Estimated by a model fitted to DFT

| compound | space group | system | method | result |
|---|---|---|---|---|
| monoclinic HfO2 | P21/c | K on Hf's site next to interstitial Fe | estimated HSE06 | binding energy (positive if they attract) (Fermi level at mid-gap) 1.63 eV |
| alpha-germanium | - | Clᵢ–Te_Ge center | ML-estimated HSE06 | binding energy (positive if they attract) (between neutral defects) 0.73 eV |
| alpha-Al2O3 | R-3c | Te on O's site next to interstitial N | ML-predicted HSE06 | binding energy (positive if they attract) (Te_O(+2) + N_i(+1) → Te_O–N_i(+3)) 0.89 eV |
| cubic scandium oxide | - | Kᵢ–Al_Sc center | surrogate HSE06 | binding energy (positive if they attract) (Al_Sc(0) + K_i(-1) → Al_Sc–K_i(-1)) 0.67 eV |